Neural-network predictions for materials that may not exist (not calculations):

Calculations on C2/m Y2Si2O7(110) on Fm-3m PbTe(100) with ML-r²SCAN+rVV10 with HSE06 band edges yield a valence offset (film less substrate) of -3.34 eV. With ML-r²SCAN+rVV10 with HSE06 band edges, we obtain for Fm-3m NaCl (100)/P-3m1 MgAl2C2 (10-11) a valence offset (film less substrate) of -4.39 eV. With ML-r²SCAN+rVV10 with HSE06 band edges, we obtain for Pnma Sr3GeO (100)/P21/c As2S3 (010) a valence offset (film less substrate) of 1.63 eV. Calculations on P41212 SiO2(101) on I4/mmm Ba2ZnN2(110), fit 3 with ML-r²SCAN+rVV10 with HSE06 band edges yield a valence offset (film less substrate) of -3.80 eV. Calculations on Fm-3m KF (100)/Pm-3m BaSnO3 (110), fit 2 with ML-r²SCAN+rVV10 with HSE06 band edges yield a valence offset (film less substrate) of -1.73 eV. With ML-r²SCAN+rVV10 with HSE06 band edges, we obtain for R-3c Cr2O3 (0001)/Pn-3m Cu2O (111) a valence offset (film less substrate) of -1.41 eV. Calculations on Fm-3m BaF2 (110)/Pm-3m CsBr (110) with ML-r²SCAN+rVV10 with HSE06 band edges yield a valence offset (film less substrate) of -2.75 eV. Calculations on I4/mmm Ba2SnO4 (001)/R3m MoS2 (0001) with ML-r²SCAN+rVV10 with HSE06 band edges yield a valence offset (film less substrate) of 0.06 eV. Calculations on Fd-3m C(100) on Pmn21 Ag3PSe4(110) with ML-r²SCAN+rVV10 with HSE06 band edges yield a valence offset (film less substrate) of -0.92 eV. With ML-r²SCAN+rVV10 with HSE06 band edges, we obtain for Cmcm AgCuS (010)/R3m IrS (0001) a valence offset (film less substrate) of 0.03 eV. With ML-r²SCAN+rVV10 with HSE06 band edges, we obtain for P42/nmc HfO2(100) on Pnma Sb2Se3(100) a valence offset (film less substrate) of -2.08 eV. With ML-r²SCAN+rVV10 with HSE06 band edges, we obtain for Pna21 ZnSiN2(010) on Fd-3m Ge(100) a valence offset (film less substrate) of -2.64 eV. With ML-r²SCAN+rVV10 with HSE06 band edges, we obtain for R-3m Sb2Te3 (0001)/P42/nmc ZrO2 (100), fit 2 a valence offset (film less substrate) of 2.31 eV. With ML-r²SCAN+rVV10 with HSE06 band edges, we obtain for Fm-3m NaCl(100) on I4/mmm Ba2ZrS4(001) a valence offset (film less substrate) of -2.60 eV. Calculations on P21/c XeF3 (10-1)/I-42d CuAlSe2 (101), fit 2 with ML-r²SCAN+rVV10 with HSE06 band edges yield a valence offset (film less substrate) of -1.84 eV. With ML-r²SCAN+rVV10 with HSE06 band edges, we obtain for I213 Hg3S2Cl2 (100)/Cm InGa3N4 (010) [wurtzite (11-20)] a valence offset (film less substrate) of -1.01 eV. With ML-r²SCAN+rVV10 with HSE06 band edges, we obtain for Pnnm RuP2 (010)/P-43m Cu3TaS4 (100) a valence offset (film less substrate) of 0.13 eV. With ML-r²SCAN+rVV10 with HSE06 band edges, we obtain for F-43m BN (110)/I41/amd BaCu2O2 (001) a valence offset (film less substrate) of -2.52 eV. Calculations on Pn-3m Cu2O (111)/6H SiC (0001)B with ML-r²SCAN+rVV10 with HSE06 band edges yield a valence offset (film less substrate) of 0.23 eV. With ML-r²SCAN+rVV10 with HSE06 band edges, we obtain for P41212 TeO2 (101)/I-42d CaGeN2 (100) a valence offset (film less substrate) of -1.10 eV. With ML-r²SCAN+rVV10 with HSE06 band edges, we obtain for R-3 MnTiO3(10-14) on Cmcm Ta3N5(001) a valence offset (film less substrate) of -0.72 eV. Calculations on Fm-3m CaF2 (110)/Pna21 CdP2 (100) with ML-r²SCAN+rVV10 with HSE06 band edges yield a valence offset (film less substrate) of -5.03 eV. Calculations on P63mc InN(0001)A on R-3 CaSnF6(11-20), fit 2 with ML-r²SCAN+rVV10 with HSE06 band edges yield a valence offset (film less substrate) of 4.80 eV. Calculations on P-4m2 AlInP2 (100) [zincblende (110)]/Fm-3m CaO (100) with ML-r²SCAN+rVV10 with HSE06 band edges yield a valence offset (film less substrate) of 1.93 eV.